Estimates, from a fitted model

For each compound: ML-estimated band gap [electronvolts]; ML-estimated Debye temperature [kelvin]; ML-estimated incompressibility [gigapascals]; ML-estimated atomic volume Ω [Å³]
P63/mmc In5C3N = 0.9 308 101 16.20
Ba0.95Sr0.05Y2NiO5 = 2.3 393 132 13.60
CaYGaSiH4 = 1.4 470 58 13.12
Ba3In1.98Fe0.02P4O16 = 3.6 373 68 13.93
La3AgGeO7 (No. 173) = 3.9 362 116 15.17
ZnW0.63Mo0.37O4 = 3.3 356 125 11.89
Sr2CoMo0.01W0.99O6 (No. 225) = 2.4 397 149 12.41
ScIn2SiTe8 = 0.8 168 26.3 32.1
LiLa0.25Rh0.75SnS4 = 1.3 293 64 20.1
Ti2Ni3H2O8 (No. 14) = 2.4 556 127 9.40
YScSO2 = 4.2 478 125 15.28
Cs2Sb4Se7 = 1.4 144 18.6 32.6
Mn2GaTaO6 = 3.2 464 172 11.12
La0.17Y0.83H3 = 2.4 495 74 10.04
RuIn2.6Zn0.4 = 0.28 266 90 20.7
Ba0.6Ca2.4AsN = 1.4 338 56 23.5
BiAsPt = 0.07 261 157 21.2
Ce3Te3CF7 = 2.4 211 46.5 20.1
NaFSe3 = 2.1 182 19.5 23.4
In7Sb3As4 = 0.13 223 54 30.6
Si0.02Sn0.98Se = 0.9 188 32.9 26.7
In8S11.7Te3.3 = 2.0 210 30.1 25.7
Ba0.05Sr0.95TiO3 = 3.3 507 169 11.96
Li2CdSn3Ge4S13 = 2.3 237 30.9 23.3
BaTa2O6 = 3.7 394 133 13.71
Rb0.99Tl0.01NiCl3 = 3.3 198 22.7 24.8
Ba0.04Sr0.96ZnSO = 3.5 328 71 19.01
Sr0.84Lu0.16O2 = 4.2 364 82 14.59
SrBi2S4 = 1.2 207 38.1 25.7
Cs2ZnCr2Se5 = 1.3 174 26.4 28.1
Ag2TeSe10 = 1.3 162 24.7 26.0
CdSe0.62S0.38 = 1.9 194 56 26.9